Estimates from a network trained on simulations for real and hypothetical materials:

Bi2Cr3O12 (space group No. 148) was studied in ML-r2SCAN+U, where its Js equals 0.003 T.